Surrogate-model predictions

| Crystal | Theory | Remark | Work of separation [J/m²] |
|---|---|---|---|
| P4/mcc NbTe4(111) on Pnma BaCu2Se2(001) | ML-predicted r2SCAN+rVV10 | this method failed a lab check: work of separation | 0.72 |
| P-6m2 TaN(11-20) on R-3m Bi2Te3(0001) | ML-predicted r2SCAN+rVV10 | this method failed a lab check: work of separation | 1.53 |
| NiSi(111)/TaB2(10-12) stack | ML-predicted r2SCAN+rVV10 | - | 3.96 |
| PrCd(100)/Hf2Ge(112) stack | ML-predicted r2SCAN+rVV10 | - | 2.69 |
| YPt3(100)/VNi3(001) stack | ML-predicted r2SCAN+rVV10 | - | 5.52 |
| Ga(001)/RuTe2(111) stack | ML-predicted r2SCAN+rVV10 | this method failed a lab check: work of separation | 1.77 |
| Sn(110)/NbIr(110) stack | ML-predicted r2SCAN+rVV10 | - | 3.14 |
| YPt2(110)/Mo3B2(110) stack | ML-predicted r2SCAN+rVV10 | - | 4.06 |
| Cu(100)/Xe(111) stack | ML-predicted r2SCAN+rVV10 | this method failed a lab check: work of separation | 0.27 |
| Al(110)/ScAl3(100) stack | ML-predicted r2SCAN+rVV10 | - | 1.98 |
| TaNi3(100)/NbGe2(10-10) stack | ML-predicted r2SCAN+rVV10 | - | 3.68 |
| FePt(101)/Sm(0001) stack | ML-predicted r2SCAN+rVV10 | - | 3.35 |